Output of a DFT surrogate for possibly hypothetical materials (not first-principles results):

| Formula | Method | Result |
|---|---|---|
| P4$_3$2$_1$2 SiO$_2$(001)/Pa$\bar{3}$ ZnSe$_2$(110) interface | ML-r2SCAN+rVV10 with HSE06 band edges | CBO (SiO$_2$ relative to ZnSe$_2$) 2.54 eV |
| Pnma GeSe(001)/P6$_3$/m Si$_3$N$_4$(10$\bar{1}$0) interface | ML-r2SCAN+rVV10 with HSE06 band edges | CBO (GeSe relative to Si$_3$N$_4$) -2.88 eV |
| P-4m2 AlInAs2(001) [zincblende (100)] on I41/a SrAu2O4(112) | ML-r2SCAN+rVV10 with HSE06 band edges | CBO (AlInAs$_2$ relative to SrAu$_2$O$_4$) -0.31 eV |
| Fm$\bar{3}$m Li$_2$Te(111)/I4$_1$/a CaMoO$_4$(101) interface, coincidence cell 2 | ML-r2SCAN+rVV10 with HSE06 band edges | CBO (Li$_2$Te relative to CaMoO$_4$) 1.46 eV |
| P$\bar{4}$m2 AlInAs$_2$(100) [zincblende (110)]/P3$_1$21 GaPO$_4$(10$\bar{1}$2) interface | ML-r2SCAN+rVV10 with HSE06 band edges | CBO (AlInAs$_2$ relative to GaPO$_4$) -1.49 eV |
| I4mm Pb$_2$ZrTiO$_6$(110) [perovskite (100)]/Cmcm SnSe(010) interface | ML-r2SCAN+rVV10 with HSE06 band edges | CBO (Pb$_2$ZrTiO$_6$ relative to SnSe) 1.15 eV |
| Pnma SnSe(100)/P$\bar{3}$m1 Hf$_2$N$_2$S(0001) interface | ML-r2SCAN+rVV10 with HSE06 band edges | CBO (SnSe relative to Hf$_2$N$_2$S) 0.20 eV |
| P4/nmm CaHBr(001) on Fd-3m Ge(100), fit 4 | ML-r2SCAN+rVV10 with HSE06 band edges | CBO (CaHBr relative to Ge) 1.40 eV |
| R$\bar{3}$m LaCuO$_2$(01$\bar{1}$2)/Cmce Ta$_3$I$_7$(001) interface | ML-r2SCAN+rVV10 with HSE06 band edges | CBO (LaCuO$_2$ relative to Ta$_3$I$_7$) 2.33 eV |
| Fm$\bar{3}$m GeTe(110)/F$\bar{4}$3m BeSe(110) interface | ML-r2SCAN+rVV10 with HSE06 band edges | CBO (GeTe relative to BeSe) -1.38 eV |
| Pa$\bar{3}$ RuSe$_2$(100)/P6$_3$mc ZnO(11$\bar{2}$0) interface | ML-r2SCAN+rVV10 with HSE06 band edges | CBO (RuSe$_2$ relative to ZnO) -0.36 eV |
| P$\bar{4}$m2 AlInAs$_2$(112) [zincblende (110)]/P$\bar{3}$m1 HfS$_2$(0001) interface | ML-r2SCAN+rVV10 with HSE06 band edges | CBO (AlInAs$_2$ relative to HfS$_2$) 0.88 eV |